Surrogate-model predictions for known or invented materials (not calculations).

an ML model of a dielectric-dependent hybrid with spin–orbit coupling run on KTa0.25Nb0.75O3/SrZr0.75Hf0.25O3 interface, pseudomorphic on Ba0.5Ca0.5TiO3(001) (remark: this method failed a lab check) finished: conduction band lineup (SrZr0.75Hf0.25O3 measured from KTa0.25Nb0.75O3) = 2.61 eV
ML-RPBE run on (113)-oriented ZnAu12Ag3 surface (P4/mmm) finished: RPBE ΔE_ads(*O) = 1.90 eV
ML-r2SCAN+rVV10 with HSE06 band edges run on ordered Mg0.5Zn0.5Se (Cm), Pd at the Mg position (remark: further charges may be stable) finished: E(1+/0) - E_VBM = 0.52 eV
ML-DFT (r2SCAN) run on Sb3Ir on amorphous ZrO2 with 4.5 O/nm² between them (remark: a learned potential made the glass) finished: unrelaxed Wad = 2.01 J/m2
ML-r2SCAN+rVV10 with HSE06 band edges run on KBr(100) [Fm-3m]/Mg2Ge(110) [Fm-3m] heterojunction finished: valence band lineup (KBr measured from Mg2Ge) = -4.57 eV
ML-r2SCAN+rVV10 with HSE06 band edges run on CoSi2(110)–single-layer InSe interface (remark: this method failed a lab check) finished: n-type Schottky barrier height = 0.51 eV
ML-r2SCAN+rVV10 with HSE06 band edges run on NbPd3(001) [I4/mmm] on top of ZrO2(001) [P42/nmc] (remark: this method failed a lab check) finished: n-type Schottky barrier height = 1.07 eV
ML-DFT (r2SCAN) run on SrLaAuSi3 (Fmmm) finished: G = 56 GPa